Estimated by a model fitted to DFT

4H-SiC, Ge on C's site next to P on Si's site
functional: ML-estimated HSE06
complex binding energy for total charge +1: 0.46 eV

α-Al2O3, V_O-Li_i complex
functional: ML-HSE06
binding energy (positive if they attract) (v_O(0) + Li_i(-1) → v_O–Li_i(-1)): 2.55 eV

bixbyite Y2O3, La_Y-Be_i complex
functional: ML-estimated HSE06
stabilization energy of the pair in La_Y(0) + Be_i(-1) → La_Y–Be_i(-1): 0.23 eV

quartz (SiO2) in P3221, nearest-neighbor pair of an O_i interstitial and aluminum on the silicon site
functional: ML-estimated HSE06
binding energy (attraction positive) for Al_Si(+1) + O_i(+1) → Al_Si–O_i(+2): 1.77 eV

β-Si3N4 in P63/m, single Na atom replacing Si adjacent to Si at a site normally held by N
functional: ML-predicted HSE06
fixed-charge binding energy (q = +1): 6.06 eV

silicon, nearest-neighbour configuration of an interstitial Co atom and Pt on the Si sublattice
functional: ML-estimated HSE06
reaction energy gain for Pt_Si(0) + Co_i(+1) → Pt_Si–Co_i(+1): 0.63 eV

wurtzite AlN, single As atom replacing N directly beside Li at a site normally held by Al
functional: estimated HSE06
binding energy (positive if they attract) (As_N(+2) + Li_Al(+1) → As_N–Li_Al(+3)): 5.17 eV

bulk 2H-MoS2, As_Mo-O_S pair
functional: estimated HSE06
energy released by the reaction As_Mo(0) + O_S(0) → As_Mo–O_S(0): 0.16 eV

diamond-cubic Ge, first-neighbour pair formed by a single Fe interstitial and the Ge monovacancy
functional: ML-HSE06
binding energy, neutral complex from neutral partners: 1.96 eV

monoclinic ZrO2, Fe in place of one Zr atom next to Ga in place of one Zr atom
functional: estimated HSE06
binding energy with pair and constituents neutral: 0.61 eV

HfO2 in Pca21, Ca_Hf substitutional defect and Y occupying one Hf site on neighbouring sites
functional: surrogate HSE06
binding energy when E_F lies at the conduction band's bottom: -0.3 eV

bixbyite In2O3, substitutional Cl on the O site and Fe occupying one In site side by side
functional: surrogate HSE06
binding energy for Cl_O(+1) + Fe_In(0) → Cl_O–Fe_In(+1): 0.24 eV